Surrogate-model predictions for known or invented materials (not first-principles results).

We ran ML-r2SCAN+U and HSE06 on B₇N₅O₃ (R3m) and found that its static dielectric constant is 5.80. When F₂GeS (Pnna) is calculated with ML-r2SCAN, the static dielectric constant is 4.95. We ran ML-r2SCAN+U and HSE06 on CoHgO₄P (C2/c) and found that its static dielectric constant is 9.2. When Nd₂O₁₁Te₄ (C2/c) is calculated with ML-PBEsol+U, the static dielectric constant is 21.4. We ran ML-r2SCAN and r2SCAN+rVV10 on Na₂Re₃S₆ (P4₂/nmc) and found that its static dielectric constant is 11.0. When HIn₃O₁₁SSc₂ (C2/c) is calculated with ML-r2SCAN, the static dielectric constant is 13.4. When CdCuHgInS₄ (I4̄) is calculated with ML-r2SCAN and r2SCAN+rVV10, the static dielectric constant is 14.0. We ran ML-r2SCANh on CaSnSiO5 (C2/c) and found that its static dielectric constant is 14.5.